Rough figures, taken from calculations and perturbed at random.

In the approximate HSE06 description of Mn migration by the interstitial mechanism in GaSb (F-43m, zinc-blende, charge +2, unpaired electrons: 5), the migration barrier in all three dimensions is 0.07 eV.
Result for He migration by the interstitial mechanism in W (Im-3m, bcc), approximate r2SCAN level, migration barrier in all three dimensions: 0.10 eV.
The approximate HSE06 prediction for the (0/1+) CTL above the VBM of a Ge–O defect pair (Ge_Si–O_i) in low quartz (silica) is about 1.2 eV.
In this work, the migration barrier in all three dimensions for migration of the Ti interstitial in boron arsenide (F-43m, No. 216, zinc-blende, net charge 0, unpaired electrons: 2) at the approximate HSE06 level is 2.72 eV.
Checked the approximate r²SCAN+rVV10 with HSE06 band edges conduction band step from Bi2Te3 to BaTiO3 for an orthorhombic BaTiO3(010)/Bi2Te3(0001) heterostructure and got 1.52 eV.
Approximate HSE06 | a sulfur–zinc divacancy (Vac_S–Vac_Zn) in cubic zinc sulfide | binding energy Eb (neutral pair from neutral constituents, > 0 is attractive) | 4.0 eV
Approximate HSE06 | a Re–vacancy defect pair (Re_Mo–Vac_Mo) in 2H-molybdenum disulfide (remark: Re_Mo–v_Mo(-3) may not be converged; at or just beyond a band edge in HSE06) | (3-/2-) CTL below the CBM | 0.15 eV
We consider a P–F defect pair (P_Si–F_i) in quartz (silica) (P3221, No. 154) (remark: the host may rearrange around P_Si–F_i(-2)), for which the approximate HSE06 metastable (2-/1-) CTL above the VBM is 5.9 eV.
The approximate r²SCAN+rVV10 with HSE06 band edges result for the electron injection barrier of Co(0001) on ZnF2(100) (rutile structure) (remark: the interface didn't stay intact) is 1.59 eV.
This section concerns C2/c ZnSiO3(100) on P63/mmc InSe(0001), whose conduction band step from InSe to ZnSiO3 in approximate r²SCAN+rVV10 with HSE06 band edges is 3.0 eV.
Property: (0/1+) CTL above the VBM; system: an Y–Y defect pair (Y_Al–Y_Al) in aluminum nitride; approximate PBE0 value: 0.13 eV.
The conduction band step from SrMg2N2 to Ca5P3O12F that approximate r²SCAN+rVV10 with HSE06 band edges assigns to a Ca5P3O12F(0001)/SrMg2N2(0001) heterostructure is 0.68 eV.
System: La on Hf's site next to Sc on Hf's site in HfO2 (Pca21) (remark: the host may rearrange around La_Hf–Sc_Hf(0)); functional: approximate HSE06; metastable (1-/0) CTL below the CBM: about 4.53 eV.
For aluminum containing dissolved magnesium at 850 kelvin, the Gibbs energy of GB segregation expected from approximate r2SCAN is -0.36 eV.
The table lists the approximate r2SCAN metastable (1-/0) CTL above the VBM for a Si–Sr defect pair (Si_Hf–Sr_Hf) in monoclinic hafnium oxide (remark: the host may rearrange around Si_Hf–Sr_Hf(0)) as about 1.75 eV.
The binding energy Eb (Fermi level at the host's own trapped hole's level, > 0 is attractive) obtained with approximate HSE06 for C on O's site next to La on Hf's site in HfZrO4 (Pc, an ordered alloy) (remark: the host may rearrange around C_O–La_Hf(+5); C_O–La_Hf(+5) may not be converged; the host may rearrange around C_O(+6); C_O(+6) may not be converged; the host may rearrange around La_Hf(+2)) is 1.36 eV.
The short answer is that the approximate r²SCAN+rVV10 with HSE06 band edges valence band step from Sb2Te3 to Mo0.5W0.5Se2 for 1L-Sb2Te3/1L-Mo0.5W0.5Se2 (remark: this method failed a lab check: barrier for holes) is about -0.27 eV.
